formula; method; ΦBn [eV]
Au(111) in contact with NaCl(001); ML-r²SCAN+rVV10 with HSE06 band edges; 3.7